# Predictions of a model fitted to DFT for materials that may not exist (not simulated directly)

formula, symmetry, method, result
As2HfMgO8, "C2/m, no. 12", ML-r2SCAN, high-frequency dielectric constant 3.2
Ba5Cs10Rb2S4Sn3Ti, "P1, no. 1", ML-r2SCAN, electronic dielectric permittivity εel (r2SCAN meta-GGA) 6.2
La2O48Sr13Ti16, "R3m, no. 160", ML-r2SCAN, high-frequency dielectric constant 5.5
Se7Sr2V2, "C2/m, no. 12", ML-HSE06, high-frequency dielectric constant 7.0
BeGeS6Sc2, "P21/c, no. 14", ML-HSE06, high-frequency dielectric constant 6.2
Fe10O11, P-1, ML-r2SCAN+U and HSE06, high-frequency dielectric constant 5.7
Ag3LiTe2, "P21/c, no. 14", ML-HSE06, high-frequency dielectric constant 10
Ba4MgTe5, "P3m1, no. 156", ML-HSE06, high-frequency dielectric constant 5.2